To the reader: each result here is what a machine-learned model estimates the named functional would give, not a calculation or measurement. Some random noise has been added.

The ML-r2SCAN prediction for the relaxed separation work (lower of the values for leaving the impurity on the film or on the substrate) of the Au(001)/IrSi(011) (MnP structure) interface after the addition of H at an areal density of 9.4 nm^-2 (remark: not checked against measurements) is about 1.06 J/m2.
Within the ML-r2SCAN+rVV10 approximation, the relaxed work of separation (impurity left on the energetically preferred surface) for the Sb(0001)/MgTiO3(10-14) (ilmenite structure) boundary decorated with a sheet density of 4.0e14 C atoms per cm² (remark: this method failed a lab check: a work of adhesion's change between two substrates) takes the value 0.4 J/m².
The ML-r2SCAN result for the work of separation (relaxed separated slabs minus the joined interface, per unit area, with the impurity on its preferred side) of the interface between In(101) and TaSi2(11-21) (C40 structure) containing Ti at a dose of 4.3e14 cm^-2 (remark: not checked against measurements) is 2.1 J/m².
ML-r2SCAN relaxed interfacial work of separation for CuAu(101) on SiC(11-20) (4H structure) with N at a coverage of 0.50 ML between them (remark: not checked against measurements): 0.9 J/m2.
For the relaxed work of separation (cost per unit area of detaching the film, with the impurity on the more favourable face) for the Na(110)/ruthenium diboride-type OsB2(110) junction incorporating O at a coverage of 1.11 ML (remark: not checked against measurements), the ML-r2SCAN value is 2.2 J/m².
As for an overlayer of Ti(0001) on ScN(001) (rock salt structure) with B at 0.50 monolayer coverage at the buried interface (remark: this method failed its lab check), the relaxed film-substrate work of separation with ML-r2SCAN+rVV10 comes out at about 2.6 J/m2.
Applied to the interface between Ni(111) and rock salt-type VN(110) containing 8.4 atoms/nm² of N (remark: not checked against measurements), ML-r2SCAN gives the separation energy per unit area (after relaxation, impurity kept on the side that minimizes the energy) as 2.5 J/m².
Our ML-r2SCAN estimate of the relaxed work of separation for Al-ended LiAlO2(101) (γ-LiAlO2 structure) coated with Co(0001), with H at a coverage of 1/2 ML at the boundary (remark: not checked against measurements) is about 0.9 J/m².
The ML-r2SCAN data give the relaxed separation energy per unit area for an interface holding 7.8 atoms of C per square nanometre between Mo(110) and polar orthorhombic hafnia-type ZrO2(210) (remark: not checked against measurements) as about 1.00 J/m².
The entry for tugarinovite-type MoO2(010) coated with Sn(100), with 8.4 atoms of O per square nanometre at the boundary (remark: not checked against measurements) records the ML-r2SCAN relaxed film-substrate work of separation as 0.5 J/m2.
Using ML-r2SCAN, we find that the relaxed work of separation (impurity left on the energetically preferred surface) for an interface holding 3/4 ML of S between Bi(0001) and MnP-type PtSi(111) (remark: not checked against measurements) is 0.2 J/m2.
This section concerns Pt(111) on MgO(110) (rock salt structure) with Si impurities at 1.1e15 cm⁻² where the two meet (remark: not checked against measurements), whose relaxed adhesion energy (work per area to split the interface, minimized over which surface keeps the impurity) in ML-r2SCAN is 0.7 J/m².
System: an overlayer of Ni(001) on baddeleyite-type ZrO2(-111) with 9.0e14 atoms/cm² of Cr at the buried interface (remark: this method failed a lab check: a work of adhesion's change between two substrates); functional: ML-r2SCAN+rVV10; impurity-modified work of separation: 2.4 J/m2.
Result for CuAu(101) in contact with Ti-ended TiB2(0001) (aluminium diboride structure) across an interface containing a sheet density of 7.4e14 S atoms per cm² (remark: not checked against measurements), ML-r2SCAN level, relaxed separation work: about 0.4 J/m².
Going by ML-r2SCAN, the work of separation for Ru(0001) on MoO2(100) (tugarinovite structure) with 1.2e15 P atoms per square centimetre between them (remark: not checked against measurements) should be about 0.56 J/m².
Q: What is the ML-r2SCAN film-substrate work of separation (including relaxation, with the impurity remaining on the surface where it is more stable) for Hf-ended orthorhombic perovskite-type SrHfO3(010) coated with Ni(111), with 6.0 atoms of F per square nanometre at the boundary (remark: not checked against measurements)? A: about 0.6 J/m2.
With ML-r2SCAN+rVV10, the relaxed separation work (lower of the values for leaving the impurity on the film or on the substrate) for the interface between Cr(110) and Zr-ended 211 MAX-type Zr2SnC(0001) containing O at 2.0 atoms per nm² (remark: this method has passed no lab check, and failed one on pairs that react) is about 3.9 J/m2.
ML-r2SCAN | the Fe(110)/Sn-ended 211 MAX-type Zr2SnC(0001) interface with Ti at 4.4 atoms per nm² (remark: not checked against measurements) | impurity-modified work of separation | 2.0 J/m2
